These notes report only estimates from a machine-learned model of what the named methods would give, not calculations or measurements. Some random noise has been added.

Applied to Ta (110) deposited over S at an areal density of 11.8 nm^-2 on Ti-terminated 211 MAX-structured Ti₂AlN (0001) (remark: this method has passed no lab check, and failed one on pairs that react), estimated r²SCAN+rVV10 gives the relaxed separation work (lower of the values for leaving the impurity on the film or on the substrate) as 2.9 J/m^2.
Result for a layer of Ta (110) on a substrate of N-terminated ε-Fe2N-structured Ta₂N (-12-11) with 6.9e14 atoms/cm² of Zr sandwiched between them (remark: this method has passed no lab check, and failed one on pairs that react), estimated r²SCAN+rVV10 level, film-substrate work of separation (including relaxation, with the impurity remaining on the surface where it is more stable): 2.77 J/m^2.
Our estimated r²SCAN+rVV10 estimate of the work of adhesion (energy per area to part the interface into relaxed surfaces, leaving the impurity where the energy is lower) for the Al (111)/TiSi₂ (010) (C49 type) stack with Al at a coverage of 0.56 ML between the layers (remark: this method has passed no lab check, and failed one on pairs that react) is 2.1 J/m^2.
In this work, the relaxed separation energy per unit area for the Au (111)/ZrO₂ (110) (polar orthorhombic hafnia type) interface after the addition of P at 8.1 atoms per nm² (remark: this method failed a lab check: a work of adhesion's change between two substrates) at the estimated r²SCAN+rVV10 level is 1.3 J/m^2.
The relaxed work of separation (impurity left on the energetically preferred surface) obtained with estimated r²SCAN+rVV10 for the Cr (110)/anti-CdI2-structured Ta₂C (01-12) boundary decorated with 0.42 ML of H (remark: this method has passed no lab check, and failed one on pairs that react) is about 2.88 J/m^2.
Density functional theory with estimated r²SCAN+rVV10 puts the work of adhesion (energy per area to part the interface into relaxed surfaces, leaving the impurity where the energy is lower) for the Cd (0001)-on-rock salt-structured CaO (110) interface carrying F at 0.27 monolayer coverage (remark: this method failed a lab check: a work of adhesion's change between two substrates) at about 2.1 J/m^2.
